{"compound": "Co4Rh3", "space_group": "P2/m", "method": "ML-r2SCAN meta-GGA", "phonon contribution to the Helmholtz free energy (T = 1000 K) [meV per atom]": -361}